Surrogate-model predictions

{"formula": "Ni3Sn4(100) (C2/m)/samarium(0001) (P63/mmc) interface", "xc": "ML-r²SCAN+rVV10", "work of separation per unit area [J/m^2]": 3.1}
{"formula": "interface between aluminum(001) and lanthanum indate (001) (orthorhombic perovskite structure)", "xc": "ML-r²SCAN+rVV10", "remark": "this method failed a lab check: a work of adhesion's change between two substrates", "interface separation energy [J/m^2]": 2.14}